ML-DFT (r2SCAN) gives Zn6Sr3Si4TeO20 (space group C2/m, monoclinic) a static permittivity of 11.5. ML-r2SCAN, with HSE06's ε∞ predicts that Pd2Bi4CoFeO12 (space group Pm, monoclinic) has a static permittivity of 36.8. ML-HSEsol predicts that Ga6Cd3BeTe9Se4 (space group C2/c, monoclinic) has a static permittivity of 10.5. ML-DFT (r2SCAN) gives W2InNaO8 (space group P2/c, monoclinic) a static permittivity of 12.4. ML-r2SCAN+U predicts that FeRbSiO4 (space group P21, monoclinic) has a static permittivity of 7.2. ML-PBE0 predicts that W4Nb2Er4TlRbO24 (space group P-1, triclinic) has a static permittivity of 12.1. ML-r2SCAN+U predicts that CrGaO3 (space group P4mm, tetragonal) has a static permittivity of 11.2. ML-r2SCANh predicts that Tl2Se3O7 (space group P-1, triclinic) has a static permittivity of 14.6. ML-DFT (r2SCAN) predicts that AlBa3O4F (space group I4/mcm, tetragonal) has a static permittivity of 22.0. ML-r2SCAN and r2SCAN+rVV10 gives SrAgSbSe3 (space group P21/m) a static permittivity of 57.5. ML-r2SCAN+U and HSE06 predicts that LaMn2O4 (space group I41/amd) has a static permittivity of 18.1. ML-r2SCAN and HSE06 predicts that Pt2SrXe5F22 (space group Fmmm, orthorhombic) has a static permittivity of 5.08.